Surrogate-model predictions

| formula | symmetry | system | theory | remark | result |
|---|---|---|---|---|---|
| β-Ga2O3 | - | Si on Ga's site next to Si on O's site | ML-estimated HSE06 | shallow levels aren't counted | ε(0/-1) − E_V 3.23 eV |
| Sc2O3 | Ia-3 | migration of interstitial Be, bixbyite, charge +2 | ML-predicted r2SCAN | - | rate-limiting migration barrier 1.81 eV |